The (01-1) surface of Rb2AgPS4 (P-1) (from the bulk band edges) was studied in ML-r2SCAN+rVV10, where its valence band maximum below the vacuum level equals 4.51 eV.
Within ML-hybrid DFT (HSE06), the (010) surface of C7H6N4 (P21/c) (from the bulk band edges) is found to have a valence band maximum below the vacuum level of 6.39 eV.
Within ML-hybrid DFT (HSE06), the (111) surface of ScCrO3 (P213) (from the bulk band edges) is found to have a valence band maximum below the vacuum level of 6.97 eV.
Within ML-r2SCAN+rVV10, the (10-11) surface of CH3O3AsPb (R-3) (from the bulk band edges) is found to have a valence band maximum below the vacuum level of 6.09 eV.
Within ML-r2SCAN+U, the (11-20) surface of KNaTa2O6 (R3m) (from the bulk band edges) is found to have a valence band maximum below the vacuum level of 6.99 eV.
Within ML-hybrid DFT (HSE06), the (001) surface of Ba3Cu2O2(PO4)4 (P-1) (from the bulk band edges) is found to have a valence band maximum below the vacuum level of 7.88 eV.
The (10-10) surface of InGa4N5 (P3m1) (from the bulk band edges) was studied in ML-hybrid DFT (HSE06), where its valence band maximum below the vacuum level equals 5.80 eV.
The (110) surface of Ni4F7 (P-1) (from the bulk band edges) was studied in ML-hybrid DFT (HSE06), where its valence band maximum below the vacuum level equals 7.97 eV.
The (100) surface of Ba2GdPuO6 (Fm-3m) (from the bulk band edges) was studied in ML-r2SCAN+U, where its valence band maximum below the vacuum level equals 3.74 eV.
The (100) surface of BaC2O4 (P-1) (from the bulk band edges) was studied in ML-DFT (r2SCAN), where its valence band maximum below the vacuum level equals 6.50 eV.
Within ML-r2SCAN+rVV10, the (100) surface of Na2Ta4O11 (C2/m) (from the bulk band edges) is found to have a valence band maximum below the vacuum level of 7.15 eV.
Within ML-DFT (r2SCAN), the (001) surface of Ba3Ge4P6 (P21/m) (from the bulk band edges) is found to have a valence band maximum below the vacuum level of 4.22 eV.
The (110) surface of BaSrCa16N12 (Cmcm) (from the bulk band edges) was studied in ML-DFT (r2SCAN), where its valence band maximum below the vacuum level equals 2.37 eV.
Within ML-hybrid DFT (HSE06), the (30-1) surface of Ti18Ta2O41 (C2) (from the bulk band edges) is found to have a valence band maximum below the vacuum level of 8.11 eV.
Within ML-hybrid DFT (HSE06), the (010) surface of Ba2Ga2O5 (Ima2) (from the bulk band edges) is found to have a valence band maximum below the vacuum level of 6.15 eV.
The (110) surface of BaCuYSeTe2 (Cmcm) (from the bulk band edges) was studied in ML-hybrid DFT (HSE06), where its valence band maximum below the vacuum level equals 4.98 eV.
Within ML-DFT (r2SCAN), the (101) surface of BaCa2Ti3P6O24 (I4) (from the bulk band edges) is found to have a valence band maximum below the vacuum level of 7.82 eV.
The (100) surface of Mg2GeO4 (Fd-3m) (from the bulk band edges) was studied in ML-hybrid DFT (HSE06), where its valence band maximum below the vacuum level equals 10.12 eV.
Within ML-hybrid DFT (HSE06), the (101) surface of AgHg2AlS4 (I-42m) (from the bulk band edges) is found to have a valence band maximum below the vacuum level of 6.57 eV.
Within ML-DFT (r2SCAN), the (111) surface of Zr3Sn8PbO24 (P-1) (from the bulk band edges) is found to have a valence band maximum below the vacuum level of 7.68 eV.
Within ML-hybrid DFT (HSE06), the (010) surface of Rb2Na2TeSeO2F8 (Cmcm) (from the bulk band edges) is found to have a valence band maximum below the vacuum level of 7.05 eV.
The (11-21) surface of NaGa2Hf2N5 (P63mc) (from the bulk band edges) was studied in ML-DFT (r2SCAN), where its valence band maximum below the vacuum level equals 4.29 eV.
Within ML-hybrid DFT (HSE06), the (100) surface of Rb2CdP2S6 (P21/c) (from the bulk band edges) is found to have a valence band maximum below the vacuum level of 5.86 eV.
The (100) surface of Na3SF (Im-3) (from the bulk band edges) was studied in ML-DFT (r2SCAN), where its valence band maximum below the vacuum level equals 4.02 eV.
Within ML-DFT (r2SCAN), the (001) surface of PtP2 (P21/c) (from the bulk band edges) is found to have a valence band maximum below the vacuum level of 5.56 eV.
The (10-10) surface of MgCd2P2 (P-3m1) (from the bulk band edges) was studied in ML-hybrid DFT (HSE06), where its valence band maximum below the vacuum level equals 4.37 eV.
Within ML-DFT (r2SCAN), the (01-18) surface of CsLi6NbO6 (R-3m) (from the bulk band edges) is found to have a valence band maximum below the vacuum level of 4.31 eV.
Within ML-DFT (r2SCAN), the (10-10) surface of WN2 (P63/mmc) (from the bulk band edges) is found to have a valence band maximum below the vacuum level of 4.75 eV.
The (110) surface of Ni9O2(PO4)4(OH)2 (I-42d) (from the bulk band edges) was studied in ML-DFT (r2SCAN), where its valence band maximum below the vacuum level equals 6.58 eV.
The (100) surface of BaAl2S4 (I422) (from the bulk band edges) was studied in ML-DFT (r2SCAN), where its valence band maximum below the vacuum level equals 6.72 eV.
The (10-2) surface of CaAg2MnV2O8 (C2/c) (from the bulk band edges) was studied in ML-r2SCAN+U, where its valence band maximum below the vacuum level equals 5.90 eV.
Within ML-hybrid DFT (HSE06), the (0001) surface of YIr(BO3)2 (R-3) (from the bulk band edges) is found to have a valence band maximum below the vacuum level of 5.68 eV.